Machine-learned estimates follow: all values approximate what the named method would give, and none is a calculation or measurement. Some random noise has been added.

With exchange and correlation described by estimated hybrid DFT (HSE06), the interstitial binding energy (relative to the existing neutral cluster and a distant neutral interstitial, positive if bound) for the complex formed when a single palladium interstitial joins a complex of one vacancy and two Be on adjoining lattice sites in α-germanium is about 3.1 eV.
At the estimated r2SCAN+rVV10 level, the relaxed separation work (lower of the values for leaving the impurity on the film or on the substrate) for Pt-ended PtCoO2 (0001) coated with Os (0001), with 4.2 atoms of hydrogen per square nanometre at the boundary (remark: this method has passed no lab check, and failed one on pairs that react) is 4.6 J m-2.
Evaluating the work of separation after relaxation for Ir (001) on IrO2 (101) with 7.5 atoms/nm² of oxygen trapped beneath the film (remark: not checked against measurements) with estimated DFT (r2SCAN) gives about 1.5 J m-2.
We consider the Mg2La (relaxed from COD 2206344)/Si (111) interface with interstitial vanadium (remark: an idealized interface), for which the estimated DFT (r2SCAN) segregation energy (best interface site versus semiconductor bulk, negative values favour pile-up) is -1.54 eV.
Next is one aluminum atom in place of a host Ge atom sitting between the Mo3Ge film and the Ge (111) surface (remark: an idealized interface), where estimated DFT (r2SCAN) puts the bulk-to-interface segregation energy at -1.1 eV.
Estimated hybrid DFT (HSE06) puts the binding energy (positive if they attract) (between neutral defects) for the Li–Na complex (Li_Ge–Naᵢ) in tetragonal GeO₂ at 4.9 eV.
